# Neural-network predictions for possibly hypothetical materials

Y2MnSe4 [Fd-3m, cubic], temp. 300 K / ML-DFT-r2SCAN / isotopically pure lattice thermal conductivity 4.8 W/(m K)
V3Ge2O8 [Pc, monoclinic], temp. 300 K / ML-r²SCAN+U / isotopically pure lattice thermal conductivity 14.1 W/(m K)